Estimates for ideal, clean interfaces

Within ML-r2SCAN+rVV10, I4/mcm Fe2B(211) on Fm-3m YSe(100) is found to have an ideal work of separation of 1.9 J m-2.

Within ML-r2SCAN+rVV10, a tetragonal CrO2(100)/cubic Ag(110) stack is found to have an ideal work of separation of 1.5 J m-2.

a cubic ZnSe(100)/cubic ZnAl2O4(100) stack was studied in ML-r2SCAN+rVV10, where its ideal work of separation equals 1.9 J m-2.

Within ML-r2SCAN+rVV10, a cubic CsBr(110)/tetragonal Ba2ZnN2(001) stack is found to have an ideal work of separation of 0.4 J m-2.

Within ML-r2SCAN+rVV10, a cubic LaTe(100)/cubic BP(110) stack (remark: this method failed a lab check: work of separation) is found to have an ideal work of separation of 1.4 J m-2.

a cubic LuIr2(111)/cubic YB12(111) stack was studied in ML-r2SCAN+rVV10, where its ideal work of separation equals 6.1 J m-2.

Within ML-r2SCAN+rVV10, a cubic Pt(110)/orthorhombic PbO(100) stack (remark: this method failed a lab check: work of separation) is found to have an ideal work of separation of 1.2 J m-2.

Im-3m Cs(100) on Fm-3m NbN(100) was studied in ML-r2SCAN+rVV10, where its ideal work of separation equals 0.6 J m-2.

a cubic PrMg(110)/tetragonal LaOF(100) stack was studied in ML-r2SCAN+rVV10 (remark: this method failed a lab check: work of separation), where its ideal work of separation equals 1.3 J m-2.

Within ML-r2SCAN+rVV10, a cubic YRh2(100)/hexagonal Re(0001) stack is found to have an ideal work of separation of 3.9 J m-2.

a hexagonal Er(0001)/orthorhombic Sr2Si(010) stack was studied in ML-r2SCAN+rVV10 (remark: this method failed a lab check: work of separation), where its ideal work of separation equals 1.7 J m-2.

Within ML-r2SCAN+rVV10, Ga(010)/TiO2(101) (rutile structure) (remark: this method failed a lab check: a work of adhesion's change between two substrates) is found to have an ideal work of separation of 0.9 J m-2.

a hexagonal Mo2GaC(0001)/tetragonal NbRu(111) stack was studied in ML-r2SCAN+rVV10, where its ideal work of separation equals 5.2 J m-2.

Within ML-r2SCAN+rVV10, P63/mcm Sc5Si3(10-10) on C2/m Hf2Te(001) is found to have an ideal work of separation of 1.9 J m-2.

Within ML-r2SCAN+rVV10, a tetragonal Ti5Te4(110)/tetragonal TaP(001) stack is found to have an ideal work of separation of 2.3 J m-2.

a tetragonal Mo2B(211)/tetragonal Ba2Nb5O9(001) stack was studied in ML-r2SCAN+rVV10, where its ideal work of separation equals 2 J m-2.